Machine-learning estimates, not calculations

## 4H-carborundum, vacancy-assisted diffusion of substitutional Sn on C sites, charge state -1
surrogate HSE06 results
migration barrier: 5.19 eV

## monoclinic zirconium oxide [P2_1/c], Ba–Ge complex (Ba_Zr–Ge_Zr)
surrogate HSE06 results
remark: shallow levels aren't counted
(2−/4−) defect level above the top of the valence band: 4.3 eV

## wurtzite GaN [P63mc], Si on Ga's site next to a vacancy of N
ML-estimated HSE06 results
binding energy of the complex for Si_Ga^{1+} + v_N^{1+} -> (Si_Ga-v_N)^{2+} (isolated defects minus complex): -0.93 eV

## polar orthorhombic hafnium dioxide, Y_i migration, charge state +1
ML-predicted r2SCAN results
migration barrier: 2.21 eV

## θ-aluminium oxide, F_i migration, charge state +1
ML-predicted r2SCAN results
migration barrier: 1.33 eV

## cubic yttrium(III) oxide, Nb–O complex (Nb_Y–O_i)
ML-predicted HSE06 results
remark: shallow levels aren't counted
(2+/0) defect level above the top of the valence band: 1.44 eV

## cubic Sc2O3 [Ia-3], Cu on Sc's site next to Zr on Sc's site
ML-estimated HSE06 results
binding energy of the complex for Cu_Sc^{2-} + Zr_Sc^{1-} -> (Cu_Sc-Zr_Sc)^{3-} (isolated defects minus complex): 0.03 eV

## CuAu-I ordered In0.5Ga0.5As, Cl–Te complex (Cl_As–Te_As), chemically ordered alloy
ML-HSE06 results
remark: shallow levels aren't counted
(3+/1+) defect level above the top of the valence band: 0.25 eV

## rutile germanium oxide [P4_2/mnm], Te–Cu complex (Te_O–Cu_i)
estimated HSE06 results
binding energy of the complex for Te_O^{0} + Cu_i^{0} -> (Te_O-Cu_i)^{0} (isolated defects minus complex): 0.56 eV

## zinc(II) selenide, N–Ti complex (N_Se–Ti_Zn)
ML-HSE06 results
binding energy of the complex for N_Se^{1-} + Ti_Zn^{0} -> (N_Se-Ti_Zn)^{1-} (isolated defects minus complex): 0.31 eV

## beta-gallia, Ca–Cu complex (Ca_Ga–Cu_i)
ML-predicted HSE06 results
binding energy of the complex for Ca_Ga^{1-} + Cu_i^{1+} -> (Ca_Ga-Cu_i)^{0} (isolated defects minus complex): 0.65 eV

## tetragonal SrTiO3 [I4/mcm], Ca on Ti's site next to a vacancy of Ti
estimated HSE06 results
binding energy of the complex for EF at midgap (isolated defects minus complex): -0.36 eV

## magnesia, Sb–vacancy complex (Sb_Mg–v_O)
estimated HSE06 results
remark: shallow levels aren't counted
(2+/1+) defect level above the top of the valence band: 3.2 eV

## diamond (carbon), Co–Co complex (Co_i–Co_i)
ML-HSE06 results
remark: shallow levels aren't counted
(0/1−) defect level above the top of the valence band: 5.07 eV

## h-boron nitride, Ge–Mg complex (Ge_B–Mg_B)
ML-HSE06 results
binding energy of the complex for Ge_B^{1+} + Mg_B^{1+} -> (Ge_B-Mg_B)^{2+} (isolated defects minus complex): -0.02 eV

## InGaZnO4 [P2/m], Na on Zn's site next to a vacancy of In, an ordered alloy
ML-HSE06 results
remark: shallow levels aren't counted
(1−/3−) defect level above the top of the valence band: 1.76 eV